Values estimated by a neural network (not first-principles results)

We ran ML-r2SCAN with hybrid band edges on the GaN–Ti0.8Tb0.2O1.9 interface (remark: a learned potential made the glass; this method failed a lab check; 4f levels left out) and found that its conduction band offset (barrier for electrons) is 0.74 eV.

When the AlGaAs2–B2Ba2O5 interface is calculated with ML-r2SCAN with hybrid band edges (remark: a learned potential made the glass; this method failed a lab check), the conduction band offset (barrier for electrons) is 1.32 eV.

We ran ML-r2SCAN with hybrid band edges on the Si–Al0.8Y0.2O1.5 interface (remark: a learned potential made the glass; this method failed a lab check) and found that its conduction band offset (barrier for electrons) is 1.62 eV.

We ran ML-r2SCAN with hybrid band edges on amorphous Be0.5Hf0.5O0.91N0.39 on Ga2AsSb (remark: a learned potential made the glass; this method failed a lab check) and found that its conduction band offset (barrier for electrons) is 2.29 eV.

We ran ML-r2SCAN with hybrid band edges on the GaN–Sc0.7Ca0.3O1.35 interface (remark: a learned potential made the glass; this method failed a lab check) and found that its conduction band offset (barrier for electrons) is 1.73 eV.

We ran ML-r2SCAN with hybrid band edges on the GaN–Al0.7La0.3Te0.91N0.39 interface (remark: a learned potential made the glass; this method failed a lab check) and found that its conduction band offset (barrier for electrons) is 1.16 eV.

When the GaSb–Hf0.8Al0.2Se1.9 interface is calculated with ML-r2SCAN with hybrid band edges (remark: a learned potential made the glass; this method failed a lab check), the conduction band offset (barrier for electrons) is 1.39 eV.

When the InAlAs2–Ga0.6Al0.4O1.5 interface is calculated with ML-r2SCAN with hybrid band edges (remark: a learned potential made the glass; this method failed a lab check), the conduction band offset (barrier for electrons) is 0.31 eV.

We ran ML-r2SCAN with hybrid band edges on the 4H-SiC–Nb0.7Ti0.3O2.35 interface (remark: a learned potential made the glass; this method failed a lab check) and found that its conduction band offset (barrier for electrons) is -0.22 eV.

When the 1L MoS2–LuPrO3 interface is calculated with ML-r2SCAN with hybrid band edges (remark: a learned potential made the glass; this method failed a lab check; 4f levels left out), the conduction band offset (barrier for electrons) is 3.52 eV.

When amorphous AlN on monolayer WS2 is calculated with ML-r2SCAN with hybrid band edges (remark: a learned potential made the glass; this method failed a lab check), the conduction band offset (barrier for electrons) is 1.16 eV.

We ran ML-r2SCAN with hybrid band edges on the 4H-SiC–In0.8Mg0.2O1.4 interface (remark: a learned potential made the glass; this method failed a lab check) and found that its conduction band offset (barrier for electrons) is -1.85 eV.